Machine-learning estimates, not calculations

At the ML-predicted HSE06 level, a complex of a Fe_Hf substitution and zirconium in place of one hafnium atom in HfO2 [Pca21] shows a binding energy (positive if they attract) (Fe_Hf(0) + Zr_Hf(0) → Fe_Hf–Zr_Hf(0)) of 0.03 eV.